| compound | space group | method | remark | result |
|---|---|---|---|---|
| melt-quenched amorphous Ti0.61Si0.39O2 | - | ML-hybrid DFT (HSE06) | a learned potential made the glass | predicted band gap including tail states 4.25 eV |
| amorphous La52As42Ta6 oxynitride with 14% N | - | ML-DFT (r2SCAN) | a learned potential made the glass | E_form -2.72 eV atom⁻¹ |
| orthorhombic Ba3Mn2O7 | Cmcm | ML-r²SCAN+U | - | electron band mass 4.7 m_e |
| NaCa3NbS6 | R-3c | ML-DFT (r2SCAN) | - | hole effective mass mp* 1.21 m_e |